Machine-learning estimates, not calculations

formula; symmetry; case; theory; remark; result
GeO2; P3121; Co migration by the interstitial mechanism, α-quartz, charge +3; surrogate HSE06; -; migration barrier 0.46 eV
wurtzite ZnO; P63mc; Ga on O's site next to a vacancy of Zn; surrogate HSE06; shallow levels aren't counted; E_CBM - E(0/+) 0.58 eV
rutile SnO2; P42/mnm; Cl on O's site next to Hf on Sn's site; ML-estimated HSE06; shallow levels aren't counted; E_CBM - E(+/3+) 2.69 eV
bixbyite Sc₂O₃; -; migration of the S_O–V_O pair, doubly positive; ML-HSE06; -; migration barrier 1.91 eV